A fitted model's guesses for materials that may not exist:

## ScRe3O12 (space group R3)
ML-r2SCANh results
static dielectric constant κ: 5.89

## SrBeO2 (space group I-42d)
ML-PBE0 results
static dielectric constant κ: 14.0

## Ra(OH)2 (space group Cm)
ML-r2SCAN meta-GGA results
static dielectric constant κ: 12.2

## Li(YF4)F (space group P4/n)
ML-r2SCAN and HSE06 results
static dielectric constant κ: 9.4